Q: What does ML-DFT (r2SCAN) give for Be7 Ga1 Pd12 Y2 [Amm2]?
A: The imaginary dielectric function ε2 (interband only) at 1.5 eV is 20.5.

Q: What does ML-DFT (r2SCAN) give for Ca2 N4 Nb1 Sc1 [P2/m]?
A: The imaginary dielectric function ε2 (interband only) at 1.5 eV is 4.78.